Within ML-r2SCAN+rVV10, Y3MgNa4Te8 (R-3m) is found to have a predicted band gap of 0.00 eV.
Within ML-DFT (r2SCAN), W2AlAu (P4mm) is found to have a predicted band gap of 0.00 eV.
ZrZn5 (F-43m) was studied in ML-DFT (r2SCAN), where its predicted band gap equals 0.00 eV.
Within ML-r2SCAN+rVV10, Cs3FrK2I6 (C2/m) is found to have a predicted band gap of 4.29 eV.
Within ML-DFT (r2SCAN), La2Ag2In3 (C2/m) is found to have a predicted band gap of 0.00 eV.
Within ML-DFT (r2SCAN), CuTa2O6 (Immm) is found to have a predicted band gap of 1.17 eV.
V5Ge2As (I4/mcm) was studied in ML-DFT (r2SCAN), where its predicted band gap equals 0.00 eV.
Within ML-DFT (r2SCAN), RaSrGa4O8 (Imm2) is found to have a predicted band gap of 3.74 eV.
Co4AlSi5 (P3m1) was studied in ML-DFT (r2SCAN), where its predicted band gap equals 0.00 eV.
CsScGeCl6 (P312) was studied in ML-r2SCAN+rVV10, where its predicted band gap equals 3.44 eV.
BaPdGa (P4/nmm) was studied in ML-r2SCAN+rVV10, where its predicted band gap equals 0.00 eV.
Within ML-r2SCAN+U, KCoMn2O6 (P-1) is found to have a predicted band gap of 2.16 eV.
Within ML-r2SCAN+rVV10, Zn2Al2Se5 (P-3m1) is found to have a predicted band gap of 0.75 eV.
Within ML-DFT (r2SCAN), ZnBeTe2 (R3m) is found to have a predicted band gap of 2.14 eV.
Na4V2O7 (P2_12_12_1) was studied in ML-DFT (r2SCAN), where its predicted band gap equals 4.00 eV.
Within ML-DFT (r2SCAN), MnZn2Pt15Se3 (Pmc2_1) is found to have a predicted band gap of 0.00 eV.